zinc germanium phosphide (100) [I-42d]/bismuth vanadate (010) [C2/c] interface by ML-r2SCAN+rVV10 with HSE06 band edges -> valence-band edge of ZnGeP2 above that of BiVO4 2.23 eV
FrRbTlH2Br5 (I422) by ML-r2SCAN+rVV10 -> m_e* 0.65 m_e
Rh4ZnSn6 (I-42m) by ML-DFT-r2SCAN -> E_f -0.39 eV per atom
amorphous Zr65Sb22Al13 oxide by ML-r2SCAN+rVV10 (remark: a learned potential made the glass) -> E 128 GPa